Compound & Method & Remark & Estimated energy gap excluding band tails [eV] \\
\hline
amorphous Ge35Ga19S46 & ML-r2SCAN+D3 & a learned potential made the glass & 1.64 \\